compound  symmetry  system  functional  remark  result
orthorhombic ScFeGa2 (2 1 0)  Pnma, no. 62  -  ML-DFT-r2SCAN  -  surface formation energy 1.45 J m-2
amorphous SiO2/HfO2 with an oxide layer of 75% Lu and 25% Mg  -  -  ML-DFT-r2SCAN  a learned potential made the glass; this method failed a lab check; the HfO2 is largely crystalline  ΔV_th -0.264 V
monolayer PtSe2 on VN(100)  -  -  ML-r2SCAN+rVV10  -  W_ad (unrelaxed) 0.81 J m-2
tetragonal Cu2ZnGeSe4  I-42m, no. 121  V_Cu center  ML-DFT-HSE06  further charges may be stable  (-/0) thermodynamic transition level above the valence band edge 0.05 eV
rhombohedral Cu8In3Ag  R3m, no. 160  -  ML-DFT-r2SCAN  -  plasma frequency ω_p 6.52 eV
Zn0.75Mg0.25S0.125Se0.875/In0.625Ga0.375As on InP(001)  -  -  ML-HSE06 + SOC  this method failed a lab check  conduction-band offset (In0.625Ga0.375As minus Zn0.75Mg0.25S0.125Se0.875) -0.76 eV
amorphous Hf66Zr34 oxynitride with 22% N  -  -  ML-r2SCAN with HSE06's shift  a learned potential made the glass; this method failed a lab check  predicted E_g (Tauc) 3.71 eV
InAs(001)–Ru2B3 interface  -  -  ML-DFT-r2SCAN  -  interfacial energy σ 1.34 J m-2
CdGeAsP  Cc  Hf on Ge's site  ML-r2SCAN with HSE06 band edges  further charges may be stable  (-/0) thermodynamic transition level above the valence band edge 1.30 eV
rhombohedral Li3LaSe3  R-3, no. 148  -  ML-DFT-r2SCAN  -  hole effective mass 1.39 mₑ
orthorhombic ZnBe2O3 (1 0 1)  Imm2, no. 44  -  ML-DFT-r2SCAN  -  valence band maximum below the vacuum level 6.45 eV
monoclinic Mg3Hg4Te4Pb2Se3S2  P2_1, no. 4  -  ML-DFT-r2SCAN  without LO-TO splitting  ω_max(Γ) 319 cm^-1
orthorhombic ordered Rb0.75Na0.25Mg0.75Zn0.25Sb  Pna2_1, no. 33  -  ML-r2SCAN+rVV10  -  bulk elastic modulus 25.7 GPa
In0.75Ga0.25As0.5P0.5/Al0.4375Ga0.5625As0.75Sb0.25 on In0.1875Ga0.8125As(110)  -  -  ML-HSE06 + SOC  this method failed a lab check  valence-band offset (In0.75Ga0.25As0.5P0.5 minus Al0.4375Ga0.5625As0.75Sb0.25) -0.15 eV
trigonal BaSr2La3Ga2Cu  P-3m1, no. 164  V_La^{0} center, at the La-rich extreme  ML-DFT-r2SCAN  -  ΔE_f 1.40 eV
monoclinic AlO(NO3)  P2/c, no. 13  V_O center  ML-DFT-HSE06  further charges may be stable  (0/+) thermodynamic transition level above the valence band edge 1.11 eV
SrGaAlS4  P4/nbm  In on Sr's site, in the growth that favours it most  ML-r2SCAN with HSE06 band edges  further charges may be stable  defect formation energy at mid-gap 1.18 eV
hexagonal BaMg3Zn  P6_3/mmc, no. 194  -  ML-DFT-r2SCAN  -  modulus of rigidity (G) 15.4 GPa
1L-h-BN/As(0001) interface  -  -  ML-r2SCAN+rVV10  -  W_ad (unrelaxed) 0.24 J m-2
GaAs0.5Sb0.5/AlSb on InP(001)  -  -  ML-HSE06 + SOC  this method failed a lab check  valence-band offset (GaAs0.5Sb0.5 minus AlSb) -0.01 eV
cubic Fr3SrV2CoF14  Fm-3m, no. 225  -  ML-r2SCAN+U  -  predicted band gap 1.64 eV
SrLaTiN3  P4/nmm  -  ML-DFT-r2SCAN  -  average LTC at room temperature excluding isotope scattering, from r2SCAN Boltzmann transport calculations 6.2 W/(m·K)
orthorhombic HfFeGe (1 2 1)  Ima2, no. 46  -  ML-DFT-r2SCAN  -  surface formation energy 1.88 J m-2
triclinic Ti4Ta9C11  P1, no. 1  -  ML-DFT-r2SCAN  -  predicted band gap 0.00 eV